Hf2Cu6Ni2Pt23 (space group P63/mmc); ML-r2SCAN meta-GGA; compression modulus: 235 GPa
Ba2YCu4Si4 (space group Immm); ML-r2SCAN meta-GGA; compression modulus: 74 GPa
La4PuB7N4 (space group P2/m); ML-r2SCAN meta-GGA; compression modulus: 139 GPa
Y2MgBe3As2S4 (space group P21); ML-r2SCAN+rVV10; compression modulus: 80 GPa
BaAg2SnSe4 (space group I222); ML-r2SCAN+rVV10; compression modulus: 37.3 GPa
AgIr4W (space group P21/m); ML-r2SCAN meta-GGA; compression modulus: 281 GPa
BaMg2(VO4)2 (space group R-3); ML-r2SCAN meta-GGA; compression modulus: 80 GPa
Mn3NiSb3 (space group Pnma); ML-r2SCAN meta-GGA; compression modulus: 66 GPa
Tl3Co11As6Pd15Rh (space group P-3m1); ML-r2SCAN meta-GGA; compression modulus: 117 GPa
C8H8CdN6S2 (space group P21/c); ML-r2SCAN+rVV10; compression modulus: 15.7 GPa
C16H12O2S (space group P-1); ML-r2SCAN+rVV10; compression modulus: 12.0 GPa
Ti6In4GeMoC6 (space group C2); ML-r2SCAN meta-GGA; compression modulus: 134 GPa
Hf10Mg2Sc3P15 (space group Pmm2); ML-r2SCAN meta-GGA; compression modulus: 124 GPa
Mn5Ni8Sn3 (space group R-3m); ML-r2SCAN meta-GGA; compression modulus: 152 GPa
SrCrPdP2 (space group I-4m2); ML-r2SCAN meta-GGA; compression modulus: 73 GPa
MnGe (space group P6/mmm); ML-r2SCAN meta-GGA; compression modulus: 108 GPa
Ti4Ni11Sb3As (space group P1); ML-r2SCAN meta-GGA; compression modulus: 163 GPa
SrMgAg2Sn2 (space group P-3m1); ML-r2SCAN meta-GGA; compression modulus: 52 GPa
SrCu2Sb2O4Se2 (space group C2/c); ML-r2SCAN+rVV10; compression modulus: 44.8 GPa
CaPd5In2 (space group I4/mmm); ML-r2SCAN meta-GGA; compression modulus: 121 GPa
Y4Rh2In5 (space group P2/m); ML-DFT (PBEsol); compression modulus: 73 GPa
Al16Te19 (space group R3); ML-r2SCAN+rVV10; compression modulus: 24.7 GPa
Mg3PtGa3Si2 (space group P-62m); ML-r2SCAN meta-GGA; compression modulus: 89 GPa
SiO (space group P21/c); ML-r2SCAN+rVV10; compression modulus: 49.5 GPa
Hf6GeTe2S3 (space group C2/m); ML-r2SCAN meta-GGA; compression modulus: 110 GPa
Ba2PtZn6Al (space group P6mm); ML-r2SCAN meta-GGA; compression modulus: 57 GPa
Ca2CoGa3 (space group P63/mmc); ML-r2SCAN meta-GGA; compression modulus: 64 GPa
CuGaCrO4 (space group P4122); ML-r2SCAN+U; compression modulus: 196 GPa
LaGdO3 (space group Pnma); ML-r2SCAN meta-GGA; compression modulus: 135 GPa
CaSb4O7 (space group Aem2); ML-r2SCAN+rVV10; compression modulus: 40.4 GPa
Ti2CrSi2 (space group P4/mbm); ML-r2SCAN meta-GGA; compression modulus: 145 GPa
Mg2ZrTiCo4Sb2 (space group R3m); ML-r2SCAN meta-GGA; compression modulus: 130 GPa